Surrogate-model predictions (not simulated directly):

Calculations on the interchange of one F atom and one O atom in C6O10P10F2 in P21/c (charge: 0) with ML-r2SCAN+rVV10 yield an antisite pair formation energy (nearby sites) of 1.00 eV.
Calculations on Ti10Mn2B10Mo3 in P4mm with ML-r2SCAN yield a room-temperature resistivity of 32.1 uOhm cm.
With ML-r2SCAN, we obtain for Sr4Y4BiPb4 in I4/m an unscreened plasma frequency of 1.34 eV.
Calculations on Y3InTe6 in R3 with ML-r2SCAN+rVV10 yield a conduction-band effective mass of 0.52 m₀.
Calculations on Nd3TaO7 in P1 with ML-r2SCAN yield a conduction-band effective mass of 2.40 m₀.
Calculations on Ag(111) on OsB2(110) (ruthenium diboride structure) with ML-r2SCAN+rVV10 (remark: this method failed a lab check) yield a W_sep of 2.44 J/m^2.
With ML-PBEsol, we obtain for Sc2SiGePd2 in Cmcm an E_f of -0.93 eV/atom.
Calculations on monolayer Bi2Se3 in contact with V(110) with ML-r2SCAN+rVV10 yield an unrelaxed work of separation W_sep of 5.54 J/m^2.